According to ML-HSE06+SOC, the AlSb/Ge0.875Sn0.125 heterojunction (substrate: In0.25Al0.75As(001)) (remark: this method failed a lab check) has a conduction band offset Ec(Ge0.875Sn0.125) − Ec(AlSb) of -0.35 eV.

According to ML-HSE06+SOC, In0.875Ga0.125As/In0.8125Ga0.1875As0.75P0.25 on In0.25Al0.75As(001) (remark: this method failed a lab check) has a conduction band offset Ec(In0.8125Ga0.1875As0.75P0.25) − Ec(In0.875Ga0.125As) of 0.15 eV.

According to ML-HSE06+SOC, the AlAs/In0.75Al0.25As heterojunction (substrate: Ge(110)) (remark: this method failed a lab check) has a conduction band offset Ec(In0.75Al0.25As) − Ec(AlAs) of -0.36 eV.

At the ML-HSE06+SOC level, the In0.1875Al0.3125Ga0.5N/In0.0625Al0.9375N heterojunction (substrate: AlN(0001)) (remark: this method failed a lab check) shows a conduction band offset Ec(In0.0625Al0.9375N) − Ec(In0.1875Al0.3125Ga0.5N) of 1.23 eV.

According to ML-HSE06+SOC, the In0.125Al0.875As/Al0.9375Ga0.0625As0.9375P0.0625 heterojunction (substrate: GaAs(001)) (remark: this method failed a lab check) has a conduction band offset Ec(Al0.9375Ga0.0625As0.9375P0.0625) − Ec(In0.125Al0.875As) of -0.03 eV.

At the ML-HSE06+SOC level, the AlAs0.4375Sb0.5625/In0.3125Al0.6875As0.5625Sb0.4375 heterojunction (substrate: InAs(001)) (remark: this method failed a lab check) shows a conduction band offset Ec(In0.3125Al0.6875As0.5625Sb0.4375) − Ec(AlAs0.4375Sb0.5625) of -0.03 eV.

According to ML-HSE06+SOC, the Si0.625Ge0.375/Si0.71875Ge0.21875Sn0.0625 heterojunction (substrate: Si(001)) (remark: this method failed a lab check) has a conduction band offset Ec(Si0.71875Ge0.21875Sn0.0625) − Ec(Si0.625Ge0.375) of -0.08 eV.

At the ML-HSE06+SOC level, the GaAs/Si0.0625Ge0.9375 heterojunction (substrate: Si0.75Ge0.25(001)) (remark: this method failed a lab check) shows a conduction band offset Ec(Si0.0625Ge0.9375) − Ec(GaAs) of 0.00 eV.

According to ML-HSE06+SOC, the In0.5Ga0.5As0.125Sb0.875/MgSe0.5Te0.5 heterojunction (substrate: InP(001)) (remark: this method failed a lab check) has a conduction band offset Ec(MgSe0.5Te0.5) − Ec(In0.5Ga0.5As0.125Sb0.875) of 0.61 eV.

At the ML-HSE06+SOC level, the In0.8125Al0.1875P/ZnSe heterojunction (substrate: GaAs(001)) (remark: this method failed a lab check) shows a conduction band offset Ec(ZnSe) − Ec(In0.8125Al0.1875P) of 0.02 eV.

At the ML-HSE06+SOC level, the Zn0.1875Cd0.125Mg0.6875S/Zn0.1875Mg0.8125S0.5625Se0.4375 heterojunction (substrate: InP(110)) (remark: this method failed a lab check) shows a conduction band offset Ec(Zn0.1875Mg0.8125S0.5625Se0.4375) − Ec(Zn0.1875Cd0.125Mg0.6875S) of 0.17 eV.

According to ML-HSE06+SOC, the Si0.46875Ge0.53125/Si0.71875Ge0.28125 heterojunction (substrate: Si0.5Ge0.5(001)) (remark: this method failed a lab check) has a conduction band offset Ec(Si0.71875Ge0.28125) − Ec(Si0.46875Ge0.53125) of -0.23 eV.

According to ML-HSE06+SOC, In0.0625Al0.4375Ga0.5Sb/AlSb on InAs(001) (remark: this method failed a lab check) has a conduction band offset Ec(AlSb) − Ec(In0.0625Al0.4375Ga0.5Sb) of 0.04 eV.

At the ML-HSE06+SOC level, the In0.5625Al0.4375P/AlAs heterojunction (substrate: CdSe0.875Te0.125(001)) (remark: this method failed a lab check) shows a conduction band offset Ec(AlAs) − Ec(In0.5625Al0.4375P) of -0.03 eV.

According to ML-HSE06+SOC, the In0.375Ga0.625As/GaP0.6875Sb0.3125 heterojunction (substrate: GaAs(110)) (remark: this method failed a lab check) has a conduction band offset Ec(GaP0.6875Sb0.3125) − Ec(In0.375Ga0.625As) of 0.59 eV.

At the ML-HSE06+SOC level, the In0.8125Ga0.1875As0.8125P0.1875/In0.125Al0.875As heterojunction (substrate: InAs0.0625P0.9375(001)) (remark: this method failed a lab check) shows a conduction band offset Ec(In0.125Al0.875As) − Ec(In0.8125Ga0.1875As0.8125P0.1875) of 0.78 eV.